## GeS$_3$Sc$_4$ (space group Cmmm), Va$_\text{S}^{0}$ defect, under sulfur-rich conditions
ML-DFT-r2SCAN results
formation energy: 4.55 eV

## Mn$_3$Mo$_2$Si (space group P6$_3$/mmc), Va$_\text{Mn}^{0}$ defect, under manganese-rich conditions
ML-DFT-r2SCAN results
formation energy: 2.07 eV

## O$_6$RbSbSe (space group Imma), Va$_\text{O}^{0}$ defect, under oxygen-rich conditions
ML-DFT-HSE06 results
formation energy: 1.63 eV

## Ce$_4$HfN$_6$ (space group Cmcm), Va$_\text{N}^{0}$ defect, under nitrogen-rich conditions
ML-DFT-r2SCAN results
formation energy: 2.55 eV

## GaB2As3 (space group Imma), neutral Ga vacancy, Ga-rich
ML-DFT-r2SCAN results
formation energy: 2.54 eV

## Cu2HgSiO4 (space group Pmn21), neutral O vacancy, O-rich
ML-DFT-HSE06 results
formation energy: 2.80 eV

## Ag$_9$In$_2$La (space group R-3m), Va$_\text{La}^{0}$ defect, under lanthanum-rich conditions
ML-DFT-r2SCAN results
formation energy: 2.85 eV

## As$_2$O$_6$Rh (space group P-31m), Va$_\text{O}^{0}$ defect, under oxygen-rich conditions
ML-DFT-r2SCAN results
formation energy: 3.26 eV

## BGeMnO$_5$ (space group P-1), Va$_\text{O}^{0}$ defect, under oxygen-rich conditions
ML-r2SCAN+U results
formation energy: 3.14 eV

## RbUN2 (space group I41/amd), neutral N vacancy, N-rich
ML-DFT-r2SCAN results
formation energy: 3.24 eV

## GeS$_3$Si (space group Pmm2), Va$_\text{S}^{0}$ defect, under sulfur-rich conditions
ML-r2SCAN+rVV10 results
formation energy: 1.98 eV

## Au$_7$Ga$_4$Y$_3$ (space group C2/m), Va$_\text{Ga}^{0}$ defect, under gallium-rich conditions
ML-DFT-r2SCAN results
formation energy: 1.07 eV

## HoPdSb (space group F-43m), Va$_\text{Ho}^{0}$ defect, under holmium-rich conditions
ML-DFT-r2SCAN results
formation energy: 3.74 eV

## ThBe2Se4 (space group P2/c), neutral Se vacancy, Se-rich
ML-HSE06+D3 results
formation energy: 3.69 eV

## NiCu4Sn (space group P-6m2), neutral Ni vacancy, Ni-rich
ML-DFT-r2SCAN results
formation energy: 0.54 eV

## B$_4$Ni$_3$Pd (space group P2$_1$/m), Va$_\text{Ni}^{0}$ defect, under nickel-rich conditions
ML-DFT-r2SCAN results
formation energy: 1.46 eV

## Ca5Bi2O2 (space group P4/mmm), neutral Ca vacancy, Ca-rich
ML-r2SCAN+rVV10 results
formation energy: 3.15 eV

## CaMo$_4$O$_8$ (space group Cm), Va$_\text{O}^{0}$ defect, under oxygen-rich conditions
ML-DFT-r2SCAN results
formation energy: 4.71 eV

## CdNi$_2$SeSnTe$_3$ (space group Cm), Va$_\text{Ni}^{0}$ defect, under nickel-rich conditions
ML-DFT-r2SCAN results
formation energy: 0.35 eV

## Zr4NiN2 (space group Cmcm), neutral N vacancy, N-rich
ML-DFT-r2SCAN results
formation energy: 4.29 eV

## BaOSZn (space group Cmcm), Va$_\text{O}^{0}$ defect, under oxygen-rich conditions
ML-DFT-r2SCAN results
formation energy: 4.71 eV

## DyFe2O6 (space group P-3m1, #164), neutral O vacancy (VO), O-rich
ML-DFT-r2SCAN results
formation energy: 0.41 eV

## Co$_2$LaNSb (space group Cmcm), Va$_\text{N}^{0}$ defect, under nitrogen-rich conditions
ML-DFT-r2SCAN results
formation energy: 2.02 eV

## Cd$_2$N$_2$Ni (space group I4/mmm), Va$_\text{Ni}^{0}$ defect, under nickel-rich conditions
ML-DFT-r2SCAN results
formation energy: 1.58 eV

## Ca$_4$Ir$_2$O$_{14}$Pb$_2$Si (space group P-1), Va$_\text{O}^{0}$ defect, under oxygen-rich conditions
ML-DFT-r2SCAN results
formation energy: 2.04 eV

## Ba$_3$Ni$_5$ (space group P-3m1), Va$_\text{Ba}^{0}$ defect, under barium-rich conditions
ML-DFT-r2SCAN results
formation energy: 1.36 eV

## AuInSiTe$_4$ (space group P222), Va$_\text{In}^{0}$ defect, under indium-rich conditions
ML-r2SCAN+rVV10 results
formation energy: 2.02 eV

## Bi$_2$MnS$_4$ (space group R-3m), Va$_\text{S}^{0}$ defect, under sulfur-rich conditions
ML-r2SCAN+rVV10 results
formation energy: 1.87 eV

## Mo$_2$Tc$_3$V$_3$ (space group Pmmm), Va$_\text{Tc}^{0}$ defect, under technetium-rich conditions
ML-DFT-r2SCAN results
formation energy: 3.26 eV

## HfMn$_2$Se$_4$ (space group P-3m1), Va$_\text{Se}^{0}$ defect, under selenium-rich conditions
ML-DFT-r2SCAN results
formation energy: 3.29 eV

## Au$_4$TiZr$_2$ (space group I4/mmm), Va$_\text{Au}^{0}$ defect, under gold-rich conditions
ML-DFT-r2SCAN results
formation energy: 1.95 eV

## Li$_2$S$_3$Si (space group Cmc2$_1$), Va$_\text{S}^{0}$ defect, under sulfur-rich conditions
ML-r2SCAN+rVV10 results
formation energy: 2.88 eV